# Neural-network predictions for possibly hypothetical materials (not simulated directly)

ML-HSEsol run on GaScO3 [P6_3/mmc] finished: density = 4.96 g/cm³
ML-HSE06+D3 run on CsSBr3 [P2_12_12_1] finished: density = 4.03 g/cm³
ML-r²SCAN run on Zr7Au3Mn2 [R-3m] finished: density = 9.2 g/cm³
ML-r²SCAN run on Ni(IO3)2 (nickel(II) iodate) [P3] finished: density = 5.24 g/cm³
ML-r²SCAN run on Ni6ZnP4 [P-6m2] finished: density = 6.96 g/cm³
ML-r²SCAN run on MnIrAg2 [Fm-3m] finished: density = 12.4 g/cm³
ML-r²SCAN run on Co5CrO8 [C2/m] finished: density = 5.68 g/cm³
ML-r²SCAN run on Ba5MoO8 [Pnnm] finished: density = 5.82 g/cm³
ML-r²SCAN+U run on CoVS4 [Cmcm] finished: density = 3.85 g/cm³
ML-r²SCAN run on LuMnPSe [Pmc2_1] finished: density = 6.58 g/cm³
ML-revTPSS run on YN3 [R-3m] finished: density = 3.93 g/cm³
ML-r²SCAN+rVV10 run on C25H30I2NbCr6O8 [P1] finished: density = 2.21 g/cm³